Within ML-r²SCAN, Sc2MnCo2 (Immm, orthorhombic) is found to have a plasma frequency of 3.07 eV.
a film of Pt (001) on FeB-structured TiSi (001) was studied in ML-r2SCAN+rVV10 (remark: this method failed a lab check), where its work of separation equals 4.94 J/m².
Within ML-HSE06 + SOC, In0.0625Al0.25Ga0.6875As/Al0.125Ga0.875As0.9375Sb0.0625 on GaAs(001) (remark: this method failed a lab check) is found to have an electron barrier from the first layer into the second of -0.08 eV.
SrLaZnSbO6 (Pc, monoclinic) was studied in ML-r²SCAN, where its bulk modulus equals 148 GPa.